crystal & theory & remark & formation energy [eV/atom] \\
\hline
amorphous Si-B (49 at.% B, balance Si, ρ = 2.264 g/cm³) & ML-r²SCAN+rVV10 & a learned potential made the glass & 0.32 \\